Estimated by a model fitted to DFT

| Formula | Functional | Remark | Work of separation [J/m²] |
|---|---|---|---|
| Fm-3m Pt(110) on Cc Ga2Se3(010) | surrogate r2SCAN+rVV10 | this method failed a lab check: work of separation | 2.21 |
| TaN(10$\bar{1}$1) (P$\bar{6}$m2) with an orthorhombic YSi(010) overlayer | surrogate r2SCAN+rVV10 | - | 3.19 |
| Pm-3m KMgF3(100) on P-3m1 MgBr2(0001) | surrogate r2SCAN+rVV10 | - | 0.2 |
| hexagonal Hf(10$\bar{1}$1) with a body-centered cubic Li(111) overlayer | surrogate r2SCAN+rVV10 | - | 1.85 |